CuIn<sub>2</sub>Si<sub>2</sub>N<sub>5</sub> [Pnma, No. 62]
functional: ML-r²SCAN shifted to the HSE06 gap
estimated onset above band gap: 0.441 eV

PNi<sub>3</sub>MnO<sub>8</sub> [C2/m, No. 12]
functional: ML-r²SCAN+U
highest longitudinal phonon frequency at gamma: 945 cm-1

Y<sub>15</sub>Al<sub>7</sub>Pd<sub>6</sub> [Pbam, No. 55]
functional: ML-DFT-r2SCAN
interband ε2 (2 eV): 17.5

K3MgZn5PN4 [P4/mmm]
functional: ML-r²SCAN shifted to the HSE06 gap
refractive index at 589 nm: 2.60

LaCdGe [Pnma, No. 62]
functional: ML-DFT-r2SCAN
lowest plasma frequency: 2.03 eV

SrY<sub>3</sub>Ga<sub>6</sub>IrRu<sub>5</sub> [Fmmm, No. 69]
functional: ML-DFT-r2SCAN
hydrostatic bulk modulus: 108 GPa

tetragonal ThOTe(001) grown on monoclinic Ga<sub>4</sub>GeO<sub>8</sub>(001)
functional: ML-r²SCAN+rVV10
interface dipole: -0.25 eV

ScZrP2 [P4/mmm]
functional: ML-DFT-r2SCAN
elastic constant (C44): 69.6 GPa

Ag6PtAu [C2/m]
functional: ML-DFT-r2SCAN
states at Fermi level: 0.269 per eV per atom

Ca<sub>6</sub>PdGe<sub>2</sub> [C222<sub>1</sub>, No. 20]
functional: ML-DFT-r2SCAN
absorption of a small sphere in water (400 to 700 nm): 25.0 μm²/μm³

IrSn<sub>4</sub> [R-3m, No. 166]
functional: ML-r²SCAN+rVV10
transverse sound speed: 1.95 km/s

Y6Ge2Te3S [C2/m]
functional: ML-r²SCAN+rVV10
width of hyperbolic range: 0.070 eV